Rough figures, taken from calculations and perturbed at random.

With the approximate r2SCAN meta-GGA functional, the metastable E(5+/4+) - E_VBM for the (O_i–S_O) defect complex in baddeleyite-type HfO2 (remark: S_O–O_i(+4) has rearranged away from the named sites) works out to -0.63 eV.
If approximate r2SCAN meta-GGA is used for selenium occupying the silicon site at the interface of GaP grown on (001)-oriented silicon (1.69×10¹⁴ per cm²), the resulting total energy with the impurity replacing Si in the interior of Si minus that with it at the main interface site is about 0.16 eV.
For Au in Mo at 750 K, the free energy of grain boundary segregation expected from approximate r2SCAN meta-GGA is about -1.1 eV.
Next is the (H_i–P_Si) defect complex in quartz (SiO2) (P3221), where approximate HSE06 hybrid DFT puts the complex binding energy (neutral pair from neutral constituents, energy cost of separating the pair) at about 3.7 eV.
Turning to the Zr–vacancy pair moving on the Hf sublattice in monoclinic HfO2 (P21/c, monoclinic, 4- charge state), the approximate r2SCAN meta-GGA upper bound on the 3D migration barrier amounts to 4.01 eV.
